# Machine-learning estimates (not first-principles results)

ML-r2SCAN run on Rh₂CuMg₃ (Cmmm, no. 65) finished: plasma frequency = 4.99 eV
ML-r2SCAN run on Sc₆C₃O₂ (C2/m, no. 12) finished: phonon-limited resistivity at 300 K = 24.8 μΩ cm
ML-r2SCAN+rVV10 run on InGaBr₃ (P2₁/c, no. 14) finished: estimated band gap = 2.99 eV
ML-r2SCAN run on a-SiO₂/a-HfO₂ interface with TlO_x interlayer (Tl dose 10.9×10¹⁴ cm⁻²) (remark: a learned potential made the glass; this method failed a lab check; the HfO2 is largely crystalline) finished: threshold shift = -1.157 V
ML-r2SCAN run on K₂TlRh₃F₁₂ (R3̄m, no. 166) finished: estimated band gap = 1.37 eV
ML-HSE06 run on InGaB₆P₈ (Cmcm, no. 63), manganese atom occupying an indium lattice site (remark: further charges may be stable) finished: transition level above valence band (+1/0) = 0.01 eV
ML-HSE06 run on Cs₄KRb₄NaNp₆O₂₄ (Immm, no. 71) finished: estimated band gap = 2.56 eV
ML-r2SCAN+rVV10 run on amorphous Ir44Al44Si12 oxynitride with 34% N (remark: a learned potential made the glass) finished: Young's modulus = 145 GPa